Estimates for ideal, clean interfaces

Crystal & Functional & Remark & Work of separation [J/m²] \\
\hline
Ir2Si(001)/KErTe2(10-14) junction & ML-r2SCAN+rVV10 & this method failed a lab check: work of separation & 1.4 \\
CuAu(101) in contact with WB(110) & ML-r2SCAN+rVV10 & this method has passed no lab check, and failed one on pairs that react & 2.7 \\